Surrogate-model predictions

formula & theory & remark & work of separation W_sep [J m⁻²] \\
\hline
film of Zr3AlN(001) on TiN(100) & ML-predicted r2SCAN+rVV10 & - & 1.94 \\
film of BaCeO3(010) on LaP(100) & ML-predicted r2SCAN+rVV10 & - & 1.44 \\
film of Ni3B(001) on Sr(10-11) & ML-predicted r2SCAN+rVV10 & - & 2.82 \\
P6/mmm YSi2(10-11) on P-4m2 Ga2AsP(112) [zincblende (110)] & ML-predicted r2SCAN+rVV10 & this method failed a lab check: work of separation & 1.01 \\
film of Ti3AlN(100) on YGe(010) & ML-predicted r2SCAN+rVV10 & - & 3.71 \\
film of Ni2In3(10-10) on Cu3Sn(001) & ML-predicted r2SCAN+rVV10 & - & 2.7 \\
film of ZnSiN2(010) on Rb2PtC2(10-10) & ML-predicted r2SCAN+rVV10 & - & 0.71 \\
film of RuIn3(101) on AlAs(110) & ML-predicted r2SCAN+rVV10 & - & 1.42 \\
film of tetragonal MoO2(101) on BaBr2(001) & ML-predicted r2SCAN+rVV10 & this method failed a lab check: work of separation & 0.83 \\
film of PaN(111) on SrMg2Bi2(0001) & ML-predicted r2SCAN+rVV10 & this method failed a lab check: work of separation & 1.59 \\
film of YPt3(110) on tetragonal HfO2(100) & ML-predicted r2SCAN+rVV10 & this method failed a lab check: work of separation & 1.66 \\
film of InP(111)A on Li3P(10-10) & ML-predicted r2SCAN+rVV10 & - & 1.19 \\
La(111) on HfO2(111) (baddeleyite structure) & ML-predicted r2SCAN+rVV10 & this method failed a lab check: a work of adhesion's change between two substrates & 1.67 \\
R-3 NaBiO3(0001) on Fm-3m CaS(100) & ML-predicted r2SCAN+rVV10 & - & 0.51 \\
P63/mmc Li3P(10-10) on Pnma BaH2(100) & ML-predicted r2SCAN+rVV10 & - & 0.64 \\
film of InGaN2(010) [wurtzite (10-10)] on hexagonal GaN(0001)B & ML-predicted r2SCAN+rVV10 & - & 2.96 \\
film of BaAg2(112) on LaMg2(100) & ML-predicted r2SCAN+rVV10 & - & 1.52 \\
film of Cs(110) on ZnGa2O4(110) & ML-predicted r2SCAN+rVV10 & this method failed a lab check: work of separation & 1.2 \\
film of tetragonal MoO2(101) on HfMo2(110) & ML-predicted r2SCAN+rVV10 & - & 4.1 \\
film of BP(110) on Li3Sb(110) & ML-predicted r2SCAN+rVV10 & - & 1.15 \\
film of PtIn2(111) on Au(100) & ML-predicted r2SCAN+rVV10 & - & 2.01 \\
film of TaB2(10-11) on AlB2-type YSi2(10-10) & ML-predicted r2SCAN+rVV10 & - & 2.01 \\
film of Ni2B(101) on Ho(0001) & ML-predicted r2SCAN+rVV10 & - & 4.18 \\
film of Ag3Sn(001) on BaF2(111) & ML-predicted r2SCAN+rVV10 & this method failed a lab check: work of separation & 0.36 \\
film of ZrSiS(001) on TaC(100) & ML-predicted r2SCAN+rVV10 & - & 0.83 \\
Fm-3m Co(111) on Fd-3m TiW(111) [bcc (111)] & ML-predicted r2SCAN+rVV10 & - & 4.06 \\
film of CrGeTe3(0001) on RbSmO2(0001) & ML-predicted r2SCAN+rVV10 & - & 0.39 \\
film of Zr5Si3(10-10) on Co2MnSi(110) & ML-predicted r2SCAN+rVV10 & - & 3.91 \\
film of NiAl(110) on YF3(001) & ML-predicted r2SCAN+rVV10 & this method failed a lab check: a work of adhesion's change between two substrates & 0.64 \\
film of Pd(111) on LaAsTe(100) & ML-predicted r2SCAN+rVV10 & this method failed a lab check: work of separation & 2.18 \\
film of NbAu2(11-20) on Mo2N(100) & ML-predicted r2SCAN+rVV10 & - & 3.66 \\
Fm-3m TaC(100) on Fm-3m SnF3(100) & ML-predicted r2SCAN+rVV10 & this method failed a lab check: work of separation & 1.05 \\